Estimated by a model fitted to DFT

Cd migration by the interstitial mechanism in La2O3 (P-3m1) (hexagonal, charge 0) was studied in surrogate HSE06, where its activation energy for migration equals 0.7 eV.
Within ML-HSE06, the 0 state of Pt_i in zinc-blende GaSb is found to have an activation energy for migration of 0.54 eV.
Ni_i [+2] in 4H-SiC was studied in surrogate HSE06, where its diffusion barrier equals 2.44 eV.
Within ML-estimated r2SCAN, interstitial Ba atoms [+2] in YOF (R-3m) (rhombohedral) is found to have a migration barrier of 2.07 eV.
Substitutional Re on the Si sublattice diffusing with a Si vacancy in the 0 charge state in Si (diamond-cubic) was studied in ML-r2SCAN, where its hopping barrier for long-range diffusion equals 1.96 eV.
The P interstitial [+1] in MgO (Fm-3m) (rock-salt) was studied in ML-HSE06, where its migration barrier equals 1.27 eV.
Within estimated HSE06, the -1 state of H_i in GeO2 (α-quartz) is found to have a migration barrier of 0.71 eV.
Within ML-predicted r2SCAN, vacancy-mediated manganese diffusion in HfO2 (Pca21) (polar orthorhombic, on Hf's site, paired with a vacancy of Hf, charge -1) is found to have a kinetic barrier to long-range diffusion of 2.75 eV.